Crystal  Space group  Case  Method  Remark  Result
Ca3Ni on an a-Al2O3 substrate  -  -  ML-DFT (r2SCAN)  a learned potential made the glass; this method failed a lab check  WF_eff 3.3 eV
melt-quenched amorphous La–Si–Sc–O–N (17.4 at.% La, 16.1 at.% Si, 6.9 at.% Sc, 41.8 at.% O and 17.9 at.% N)  -  -  ML-DFT (r2SCAN)  a learned potential made the glass  per-atom formation energy -2.8 eV atom⁻¹
melt-quenched amorphous SiAsTe (atomic ratio Si:As:Te = 19:10:71)  -  -  ML-r²SCAN+D3  a learned potential made the glass  predicted electronic band gap ignoring tail states 1.1 eV
ScCaCCl  P63mc  -  ML-DFT (r2SCAN)  -  bulk modulus K 72 GPa
β-Al0.25Ga1.75O3/β-Al0.5In0.5GaO3 on β-Ga2O3(010)  -  -  an ML model of a dielectric-dependent hybrid+SOC  this method failed a lab check  conduction-band edge of β-Al0.5In0.5GaO3 above that of β-Al0.25Ga1.75O3 -0.4 eV
CuZr2PTe2  P-4m2  -  ML-DFT (r2SCAN)  -  shear modulus 35 GPa
KBiTe  R-3m  -  ML-DFT (r2SCAN)  -  bulk modulus K 18 GPa
Hf5Ta3W2N9  I4/m, no. 87  neutral vacancy on the nitrogen sublattice, at the N-rich extreme  ML-DFT (r2SCAN)  -  E_f 1.4 eV
In2Se2S  I41md  I on Se's site  ML-hybrid DFT (HSE06)  further charges may be stable  transition level ε(+1/0) measured from the VBM 2.0 eV
NbC (100)/monolayer GeS  -  -  ML-r²SCAN+rVV10 with HSE06 band edges  this method failed a lab check  electron barrier height 0.6 eV
AlB3  I4132, no. 214  -  ML-DFT (r2SCAN)  -  bulk modulus K 172 GPa
NbVPd4  Pmmm, no. 47  -  ML-DFT (r2SCAN)  -  bulk modulus K 190 GPa
a-Ca2Ta2O7/4H-SiC  -  -  ML-r²SCAN with hybrid band edges  a learned potential made the glass; this method failed a lab check  conduction-band offset ΔEc (barrier for electrons) 0.3 eV
melt-quenched amorphous La20.2Ti16.5O63.3  -  -  ML-r²SCAN+rVV10  a learned potential made the glass  energy of formation ΔEf -3.6 eV atom⁻¹
bilayer CrMoS4  -  -  ML-r²SCAN+rVV10  this method failed a lab check  reversible work of separation per unit interface area 0.36 J/m^2
a-Y0.7Nb0.3O1.8/GaN  -  -  ML-r²SCAN with hybrid band edges  a learned potential made the glass; this method failed a lab check  conduction-band offset ΔEc (barrier for electrons) 1.2 eV
NH4(HF)4F  I41/a, no. 88  -  ML-hybrid DFT (HSE06)  -  predicted VBM–CBM gap 9.8 eV
Fr2MnF4  I4/mmm  -  ML-r²SCAN+U  -  predicted VBM–CBM gap 3.7 eV
Sr2PtRhN2  Pmmm  -  ML-DFT (r2SCAN)  -  shear modulus 51 GPa
Sr6Ca2La  P-1, no. 2  -  ML-DFT (r2SCAN)  -  shear modulus 7 GPa
CuIn2PS2  I-4m2  Ni on Cu's site  ML-hybrid DFT (HSE06)  further charges may be stable  transition level ε(+1/0) measured from the VBM 0.7 eV
BaRaAg4O8  P-1  -  ML-DFT (r2SCAN)  -  bulk modulus K 61 GPa
CsSiB3O7  Pna21, no. 33  -  ML-GW (G₀W₀@r²SCAN)  -  predicted VBM–CBM gap 9.1 eV
K2Ag2US4  C2/m  (201) surface, from the bulk band edges  ML-r²SCAN+rVV10  -  valence band maximum below the vacuum level 4.0 eV
La4Pt2CuZn  R-3m, no. 166  -  ML-DFT (r2SCAN)  -  bulk modulus K 68 GPa
Bi2Te2S (0001) (R-3m) covered by Rb2O (111) (Fm-3m)  -  -  ML-r²SCAN+rVV10 with HSE06 band edges  -  valence-band edge of Rb2O above that of Bi2Te2S 0.5 eV
Cs2RbKI4  P2/m, no. 10  -  ML-hybrid DFT (HSE06)  -  predicted VBM–CBM gap 4.9 eV
CeO2 (110) (fluorite structure)/Cu (111) interface  -  -  ML-r²SCAN+rVV10 with HSE06 band edges  -  electron barrier height 0.9 eV
melt-quenched amorphous Zn15.7Ge14.9B9.6O59.8  -  -  ML-r²SCAN+rVV10  a learned potential made the glass  energy of formation ΔEf -1.9 eV atom⁻¹
TmPtSi  Pnma, no. 62  (001) facet  ML-DFT (r2SCAN)  -  vacuum work function 3.5 eV
Hf2TlCu6  P6/mmm  neutral Hf vacancy, Hf-rich  ML-DFT (r2SCAN)  -  E_f 2.3 eV
Zn3MoN4  Pbca, no. 61  -  ML-DFT (r2SCAN)  -  predicted VBM–CBM gap 2.3 eV